These calculated values have been blurred a little, so none is exact

[approximate DFT-HSE06] ferroelectric orthorhombic hafnium(IV) oxide, zirconium–zirconium complex (Zr_Hf–Zr_Hf): E_bind (Zr_Hf′ + Zr_Hf× ⇌ (Zr_Hf–Zr_Hf)′, > 0 is attractive) = 0.07 eV
[approximate DFT-HSE06] monoclinic ordered Hf0.5Zr0.5O2 (Pc, #7), tungsten–nitrogen complex (W_Hf–N_O), atomically ordered alloy (remark: a level of N_O–W_Hf may be missing): E_bind (N_O′ + W_Hf• ⇌ (N_O–W_Hf)×, > 0 is attractive) = 1.01 eV
[approximate DFT-HSE06] alpha-aluminum(III) oxide (R-3c, #167), magnesium–gallium complex (Mg_Al–Ga_Al) (remark: some electrons of Ga_Al–Mg_Al(-3) may be the host's own; some electrons of Ga_Al(-2) may be the host's own): E_bind (n-type limit, EF = Ec, > 0 is attractive) = -1.05 eV
[approximate DFT-HSE06] cubic gallium monoarsenide, sulfur–arsenic complex (S_As–As_Ga): E_bind (p-type limit, EF = Ev, > 0 is attractive) = -0.71 eV
[approximate DFT-HSE06] wurtzite zinc monoxide (P63mc, #186), lithium–gallium complex (Li_Zn–Ga_Zn) (remark: Li_Zn probably holds its hole too weakly here): E_bind (n-type limit, EF = Ec, > 0 is attractive) = 0.6 eV
[approximate DFT-HSE06] α-quartz silicon(IV) oxide (P3221, #154), nitrogen–nitrogen complex (N_O–N_O) (remark: the host may rearrange around N_O–N_O(0); N_O–N_O(0) may not be converged): E_bind (neutral pair from neutral constituents, > 0 is attractive) = 0.89 eV
[approximate DFT-HSE06] w-aluminium nitride, oxygen–carbon complex (O_N–C_N): E_bind (C_N′ + O_N′ ⇌ (C_N–O_N)′′, > 0 is attractive) = -0.29 eV
[approximate DFT-HSE06] diamond cubic elemental silicon (Fd-3m, #227), germanium–boron complex (Ge_Si–B_Si): E_bind (EF = Ev + Eg/2, > 0 is attractive) = -0.2 eV
[approximate DFT-HSE06] 4H-carborundum, fluorine–boron complex (F_C–B_Si): E_bind (B_Si′ + F_C• ⇌ (B_Si–F_C)×, > 0 is attractive) = 1.84 eV
[approximate DFT-HSE06] hexagonal gallium mononitride, scandium–lithium complex (Sc_Ga–Li_Ga): E_bind (Li_Ga′ + Sc_Ga× ⇌ (Li_Ga–Sc_Ga)′, > 0 is attractive) = -0.01 eV
[approximate DFT-HSE06] A-lanthanum sesquioxide, vacancy–silicon complex (V_La–Si_La) (remark: the host may rearrange around Si_La–v_La(-4); Si_La–v_La(-4) may not be converged; Si_La–v_La can rearrange into a lower defect): E_bind (Si_La′ + V_La′′′ ⇌ (Si_La–V_La)′′′′, > 0 is attractive) = 0.78 eV
[approximate DFT-HSE06] anatase titanium(IV) oxide (I41/amd, #141), vacancy–magnesium complex (V_O–Mg_Ti): E_bind (neutral pair from neutral constituents, > 0 is attractive) = 4.94 eV